Neural-network predictions for materials that may not exist.

Within ML-r²SCAN+rVV10, Ge47As11Sn6Te36 glass (remark: a learned potential made the glass) is found to have a mass per unit volume of 5.5 g cm⁻³.